To the reader: each result here is what a machine-learned model estimates the named functional would give, not a calculation or measurement. Some random noise has been added.

With ML-predicted HSE06, the trap binding energy (last interstitial only, all species neutral, positive if trapped) for an interstitial Cu atom added to a complex of one vacancy and two C on adjoining lattice sites in silicon is 3.55 eV.
Modelling substitutional Al on the Hf site and Si at a site normally held by O in adjacent positions in the monoclinic HfO2 lattice (remark: all defects neutral) with ML-predicted HSE06, one finds that the pair binding energy is about 2.1 eV.
In ML-predicted HSE06, the defect-pair binding energy (all species neutral, positive for attraction) associated with a pair of adjacent defects in germanium comprising the Na_Ge substitutional defect and the Mn interstitial is 2.43 eV.
For a layer of Ti(0001) on a substrate of AlF3(10-10) (rhombohedral trifluoride structure) with S impurities at 2.5e14 cm⁻² sandwiched between them (remark: not checked against measurements), the relaxed separation energy per unit area at the ML-predicted r2SCAN level of theory is about 0.9 J/m².
ML-predicted HSE06 binding energy (drop in energy from two distant neutral defects to one neutral pair) for the Na interstitial and one N atom in an interstitial position on neighbouring sites in SiGe, ordered as zinc blende (the real alloy is random): about 1.64 eV.
The table lists the ML-predicted HSE06 neutral binding energy (referenced to the two isolated neutral defects, positive if pairing is favoured) for Ag at an interstitial site as a nearest neighbour of the Si-on-O substitution in tetragonal SrTiO3 as about 2.3 eV.
With the ML-predicted HSE06 functional, the defect-defect binding energy for a single In atom replacing La with a vacancy on the Al sublattice as its nearest neighbour in LaAlO3 (remark: all defects neutral) works out to about 0.9 eV.
The value we adopt for the ML-predicted r2SCAN interfacial segregation energy of one Au atom in an interstitial position at the TiGe2 (C54)/Ge(111) interface (remark: an idealized interface) is -1.7 eV.
The ML-predicted HSE06 value of the pairwise binding energy for a single C interstitial and a single Nb interstitial on neighbouring sites in hafnon, HfSiO4 (remark: all defects neutral) is about 4.2 eV.
The ML-predicted r2SCAN value of the work of separation (relaxed separated slabs minus the joined interface, per unit area, with the impurity on its preferred side) for the Sr(111)/N-ended ε-Fe2N-type Ta2N(-12-11) interface with F at a coverage of 1.57 ML (remark: not checked against measurements) is about 1.12 J/m2.
For the nearest-neighbour pair of an interstitial H atom and a vacant La site in LaAlO3, the binding energy (separated minus paired, all defects neutral) expected from ML-predicted HSE06 is 4.9 eV.
For a system consisting of YF3(111) (β-YF3 structure) coated with In(101), with a sheet density of 4.2e14 P atoms per cm² at the boundary (remark: this method failed a lab check: a work of adhesion's change between two substrates), the ML-predicted r2SCAN+rVV10 relaxed work of adhesion is 0.38 J/m2.
The ML-predicted r2SCAN result for the interface segregation energy of one Pt atom in an interstitial position placed at the Os-on-Si(001) interface (remark: an idealized interface) is -2.2 eV.
The predicted association energy (energy released on pairing, with all species neutral) for Si containing one C atom in an interstitial position and the Bi-on-Si substitution as nearest neighbours, using ML-predicted HSE06, is 0.9 eV.
Entry for the Pt(001)/orthorhombic perovskite-type SrHfO3(001) boundary decorated with H impurities at 1.4e15 cm⁻² (remark: this method failed a lab check: a work of adhesion's change between two substrates): ML-predicted r2SCAN+rVV10 interfacial work of separation = 0.9 J/m2.
For the Mn interstitial at the junction of WGe2 (MoSi2 type) and Si(001) (remark: an idealized interface), ML-predicted r2SCAN gives the interfacial segregation energy as about -1.60 eV.
This section concerns interstitial Fe in the interfacial region of HfIr3/Si(111) (remark: an idealized interface), whose interface segregation energy in ML-predicted r2SCAN is about -2.2 eV.
Modelling the first-neighbour pair formed by S occupying one Se site and the W_Zn substitutional defect in zinc-blende ZnSe with ML-predicted HSE06, one finds that the neutral binding energy (referenced to the two isolated neutral defects, positive if pairing is favoured) is 0.57 eV.
